Machine-learning estimates, not calculations

[ML-predicted r2SCAN+rVV10] cubic TiN (100)/α-Pt2Si (112) stack: interfacial work of separation = 1.81 J/m²
[ML-predicted r2SCAN+rVV10] marcasite-type CuSe2 (101)/fcc Ag (100) stack: interfacial work of separation = 1.31 J/m²
[ML-predicted r2SCAN+rVV10] hexagonal NbB2 (10-11)/cubic InAs (110) stack (remark: this method failed a lab check: work of separation): interfacial work of separation = 1.28 J/m²
[ML-predicted r2SCAN+rVV10] P63/mmc TiSe(10-10) on Immm V3B4(110): interfacial work of separation = 2.23 J/m²
[ML-predicted r2SCAN+rVV10] L21 Co2FeAl (110)/cubic LaRu2 (110) stack: interfacial work of separation = 3.64 J/m²
[ML-predicted r2SCAN+rVV10] Mo-terminated MoB2 (0001) covered by Ga (010) (remark: this method has passed no lab check, and failed one on pairs that react): interfacial work of separation = 3.82 J/m²
[ML-predicted r2SCAN+rVV10] fcc Pt (100)/hexagonal Sc5Si3 (10-10) stack: interfacial work of separation = 5.39 J/m²
[ML-predicted r2SCAN+rVV10] trigonal PtSe2 (0001)/cubic Fe (110) stack: interfacial work of separation = 1.94 J/m²
[ML-predicted r2SCAN+rVV10] Pm-3m SrHg(111) on Pnna SnWO4(010) (remark: this method failed a lab check: work of separation): interfacial work of separation = 2.09 J/m²
[ML-predicted r2SCAN+rVV10] tetragonal Zr5Te4 (100)/cubic LaN (100) stack (remark: this method failed a lab check: work of separation): interfacial work of separation = 0.46 J/m²
[ML-predicted r2SCAN+rVV10] P4/mmm MnPt(001) on P63/mmc Al5C3N(0001) (remark: this method failed a lab check: work of separation): interfacial work of separation = 1.93 J/m²
[ML-predicted r2SCAN+rVV10] P63/mmc PtSb(10-10) on Pm-3m LaPd3(100): interfacial work of separation = 2.46 J/m²
[ML-predicted r2SCAN+rVV10] tetragonal TiAl3 (112)/B2 VTc (110) stack: interfacial work of separation = 4.68 J/m²
[ML-predicted r2SCAN+rVV10] rhombohedral PdCoO2 (01-12)/hexagonal SrAg5 (10-10) stack: interfacial work of separation = 2.01 J/m²
[ML-predicted r2SCAN+rVV10] β′-TaRu (101)/monoclinic HfTe3 (001) stack: interfacial work of separation = 1.75 J/m²
[ML-predicted r2SCAN+rVV10] trigonal Co2AlSi2 (01-11)/hexagonal MnAs (10-10) stack: interfacial work of separation = 2.03 J/m²